Predictions of a model fitted to DFT for materials that may not exist.

Formula	Space group	Functional	Largest principal value of ωp [eV]
La₃Mg₄Sn₂P₂	#164	ML-r²SCAN	3.24
Ca₂Rh₄AgIn₃	#115	ML-r²SCAN	3.64
SiAg₂Te₄O	#187	ML-r2SCAN+rVV10	4.11
NbCr₁₂Ga₃	#123	ML-r²SCAN	2.33
Hf₂AgGa₆	#12	ML-r²SCAN	4.77
MgIrAuGa₂	#123	ML-r²SCAN	5.68
Ag3Au4Ni4	P-1	ML-r²SCAN	4.81
CaMgPt₂Zn₂	#44	ML-r²SCAN	5.77
V₃Nb₃Si₂	#123	ML-r²SCAN	3.47
Sc₄Ni₂Cu	#166	ML-r²SCAN	3.72
WPd9Cu2	P4/mmm	ML-r²SCAN	3.69
RhIr₃ZnB₃	#47	ML-r²SCAN	6.30
HfAu₄Si₂	#65	ML-r²SCAN	5.53
Y₂Ir₃CuAl₄	#115	ML-r²SCAN	4.85
Mg2ZnNb8	P4/mmm	ML-r²SCAN	4.33
K₃Ba₁₂Sc₂₄Si₂W	#10	ML-r²SCAN	1.19
V₃Nb₃Rh₂	#25	ML-r²SCAN	3.84
ScMn₈Al₄Cr₂₈Ga₃₅	#21	ML-r²SCAN	2.23
Ti3V6ZnCr2	P-3m1	ML-r²SCAN	2.48
Hf₃TiAs₄	#6	ML-r²SCAN	2.70
MgIn₄Bi₂	#65	ML-r2SCAN+rVV10	7.08
La₂MgSc₃Fe₄	#115	ML-r²SCAN	2.44
LiYbGaF₆	#163	ML-r²SCAN	0.95
La₂AuSi₂	#12	ML-r²SCAN	2.13
In₂Re₃Si₄	#92	ML-r²SCAN	1.74
Y₂MgCoSi₃Au₄	#139	ML-r²SCAN	4.01
Pd₈P₂S	#12	ML-r²SCAN	3.95
Ti₄PdRh	#65	ML-r²SCAN	4.32
Ni4CuAl2	P21/m	ML-r²SCAN	4.71
BaSn₂SrIn	#107	ML-r²SCAN	3.45
KCe₂F₆	#139	ML-r2SCAN+U	1.12
Mn₂Be₆Nb₂Co₃	#189	ML-r²SCAN	2.85